Surrogate-model predictions

formula; method; remark; interface separation energy [J m-2]
hexagonal CdSe(11-20)/rhombohedral BaGeF6(10-10); surrogate r2SCAN+rVV10; -; 0.31
Pm-3m Cu3Au(100) on Fd-3m Bi2Ru2O7(100); surrogate r2SCAN+rVV10; -; 1.73
Fm-3m Pt(100) on Pnnm NiSb2(010); surrogate r2SCAN+rVV10; -; 2.92
P63/mmc Zr(0001) on I41/amd TiO2(101); surrogate r2SCAN+rVV10; this method failed a lab check: work of separation; 2.77
cubic InP(110)/rhombohedral B6P(10-11); surrogate r2SCAN+rVV10; -; 2.28
cubic TiN(100)/monoclinic TiO(201); surrogate r2SCAN+rVV10; -; 2.25
cubic FeSi(110)/t-ZrO2(100); surrogate r2SCAN+rVV10; -; 1.6
Fm-3m LiI(100) on Pm-3m BaZrO3(100); surrogate r2SCAN+rVV10; -; 0.81
orthorhombic Sr3As4(010)/cubic Li2S(110); surrogate r2SCAN+rVV10; -; 0.71
cubic FeNi3(110)/trigonal AlPO4(0001); surrogate r2SCAN+rVV10; this method failed a lab check: work of separation; 1.75
cubic Co2MnSi(111)/hexagonal Hf5Si3(0001); surrogate r2SCAN+rVV10; -; 4.29
Pm-3m AuZn(100) on P-3m1 Ho2O2Se(01-11); surrogate r2SCAN+rVV10; this method failed a lab check: work of separation; 1.2
rhombohedral PdCoO2(0001)/trigonal Sc2C(0001); surrogate r2SCAN+rVV10; -; 6.45
I222 Ag2BaSnSe4(001) on Fm-3m Cs2ZrCl6(110); surrogate r2SCAN+rVV10; -; 0.17
cubic HfN(100)/orthorhombic Y4C5(110); surrogate r2SCAN+rVV10; -; 1.98
tetragonal Sn(100)/trigonal Ni2In3(0001); surrogate r2SCAN+rVV10; -; 1.46